tetragonal ZrPd6PtRh4(211) surface (P4/mmm, #123) by ML-DFT (r2SCAN) -> surface energy 1.94 J/m2